Neural-network predictions (not calculations)

(10-1)-oriented HO3P surface in P-1, #2 | ML-r²SCAN+rVV10 | surface energy 0.26 J/m2